bismuth ruthenium oxide Bi₃₁RuO₄₈ in No. 146 / ML-DFT-r2SCAN / high-frequency dielectric constant: 6.10
calcium yttrium telluride CaY₂Te₄ in No. 227 / ML-DFT-HSE06 / high-frequency dielectric constant: 5.82
Cs2SiO(O2)F4 in Cmc21 / ML-DFT-r2SCAN / r2SCAN electronic dielectric constant: 2.11
Mg9Ti6SnRuO25 in I41md / ML-DFT-r2SCAN / high-frequency dielectric constant: 4.80
strontium magnesium chloride SrMgCl₄ in No. 5 / ML-DFT-HSE06 / high-frequency dielectric constant: 2.72
K₂NaP₃O₉ in No. 146 / ML-DFT-r2SCAN / r2SCAN electronic dielectric constant: 2.20
Mg2V2Ni19O43 in P1 / ML-DFT-HSE06 / high-frequency dielectric constant: 6.22
Sr₄SiAt₄ in No. 11 / ML-DFT-HSE06 / high-frequency dielectric constant: 5.78